Estimated by a model fitted to DFT

| formula | system | functional | complex binding energy, Si_C(0) + Be_i(+1) → Si_C–Be_i(+1) [eV] |
|---|---|---|---|
| diamond | extra Be atom between lattice sites paired with Si at a site normally held by C at nearest-neighbour distance | ML-HSE06 | -0.11 |